{"formula": "amorphous Al68Bi32 oxynitride with 75% N", "xc": "ML-r2SCAN+rVV10", "remark": "a learned potential made the glass", "volumetric mass density [g/cc]": 5.35}
{"formula": "a-HfO2-La2O3-Ga2O3 (molar ratio 69.3:24.8:5.9)", "xc": "ML-r2SCAN+rVV10", "remark": "a learned potential made the glass", "volumetric mass density [g/cc]": 7.76}
{"formula": "amorphous Ta58Ga32Y10 oxide", "xc": "ML-r2SCAN+rVV10", "remark": "a learned potential made the glass", "volumetric mass density [g/cc]": 6.77}
{"formula": "amorphous P39Sn37Zn24 oxide", "xc": "ML-r2SCAN+rVV10", "remark": "a learned potential made the glass", "volumetric mass density [g/cc]": 4.60}
{"formula": "amorphous Ca78Te22 oxide", "xc": "ML-r2SCAN+rVV10", "remark": "a learned potential made the glass", "volumetric mass density [g/cc]": 3.85}
{"formula": "a-SrO-HfO2-La2O3 (molar ratio 50.6:34.5:14.9)", "xc": "ML-r2SCAN+rVV10", "remark": "a learned potential made the glass", "volumetric mass density [g/cc]": 6.27}
{"formula": "amorphous Hf92Al5Zn3 oxynitride with 12% N", "xc": "ML-r2SCAN+rVV10", "remark": "a learned potential made the glass", "volumetric mass density [g/cc]": 9.38}
{"formula": "amorphous Hf51Cu26Y23 oxide", "xc": "ML-r2SCAN+rVV10", "remark": "a learned potential made the glass", "volumetric mass density [g/cc]": 7.83}
{"formula": "a-Ba43In38Se19", "xc": "ML-r2SCAN+rVV10", "remark": "a learned potential made the glass", "volumetric mass density [g/cc]": 5.27}
{"formula": "a-SiO2-Ga2O3-B2O3 (molar ratio 76.5:16:7.4)", "xc": "ML-r2SCAN+rVV10", "remark": "a learned potential made the glass", "volumetric mass density [g/cc]": 2.69}
{"formula": "a-Se57As16Ge16Sn11", "xc": "ML-r2SCAN+rVV10", "remark": "a learned potential made the glass", "volumetric mass density [g/cc]": 4.65}
{"formula": "a-Si0.79Al0.21O1.76N0.09", "xc": "ML-r2SCAN+rVV10", "remark": "a learned potential made the glass", "volumetric mass density [g/cc]": 2.36}
{"formula": "a-Y0.66Al0.34O1.27N0.16", "xc": "ML-r2SCAN+rVV10", "remark": "a learned potential made the glass", "volumetric mass density [g/cc]": 4.55}
{"formula": "a-As43S27Se25Si5", "xc": "ML-r2SCAN+rVV10", "remark": "a learned potential made the glass", "volumetric mass density [g/cc]": 3.70}
{"formula": "amorphous B69P31 oxide", "xc": "ML-r2SCAN+rVV10", "remark": "a learned potential made the glass", "volumetric mass density [g/cc]": 2.20}
{"formula": "a-In2O3-Sc2O3-GeO2 (molar ratio 63.1:17.1:19.8)", "xc": "ML-r2SCAN+rVV10", "remark": "a learned potential made the glass", "volumetric mass density [g/cc]": 6.11}
{"formula": "amorphous Hf49Al25Nb26 oxide", "xc": "ML-r2SCAN+rVV10", "remark": "a learned potential made the glass", "volumetric mass density [g/cc]": 6.79}
{"formula": "a-SiO2-ZrO2-La2O3-ZnO (molar ratio 63.9:26.8:3.1:6.2)", "xc": "ML-r2SCAN+rVV10", "remark": "a learned potential made the glass", "volumetric mass density [g/cc]": 3.44}
{"formula": "a-WO3-SiO2 (molar ratio 93:7)", "xc": "ML-r2SCAN+rVV10", "remark": "a learned potential made the glass", "volumetric mass density [g/cc]": 5.16}
{"formula": "a-HfO2-Ta2O5-La2O3 (molar ratio 73.4:17.1:9.5)", "xc": "ML-r2SCAN+rVV10", "remark": "a learned potential made the glass", "volumetric mass density [g/cc]": 8.57}
{"formula": "a-SiO2-Na2O-P2O5-B2O3 (molar ratio 69.3:17:7.8:5.9)", "xc": "ML-r2SCAN+rVV10", "remark": "a learned potential made the glass", "volumetric mass density [g/cc]": 2.29}
{"formula": "a-Ge42As33Sb25", "xc": "ML-r2SCAN+rVV10", "remark": "a learned potential made the glass", "volumetric mass density [g/cc]": 5.47}
{"formula": "amorphous Cu26Y48Zr14Co12", "xc": "ML-r2SCAN", "remark": "a learned potential made the glass", "volumetric mass density [g/cc]": 5.76}
{"formula": "Fe60Co35B5 metallic glass", "xc": "ML-r2SCAN", "remark": "a learned potential made the glass", "volumetric mass density [g/cc]": 7.96}